KTbS2 (R-3m); ML-r2SCAN+rVV10; incompressibility 49.1 GPa
CdSrO2 (R-3m); ML-r2SCAN+rVV10; incompressibility 118 GPa
La4CSi5O18 (P1); ML-r2SCAN; shear modulus 39.2 GPa
Sn2FeZr (Pbam), (221) surface; ML-r2SCAN; E_surf 1.09 J m⁻²